Estimates, from a fitted model

ML-estimated fundamental band gap [eV]:
HoCsCdSe3 | 2.53
LiTb0.25Eu0.75O2 | 3.39
Rb1.96K0.04LiVF6 | 3.44
MgH2CrO5 | 2.76
NiNaP2S6 | 1.68
InAgW1.85Mo0.15O8 (P2/c) | 3.01
Cu3Se3As | 1.43
TiGe4O3 | 0.77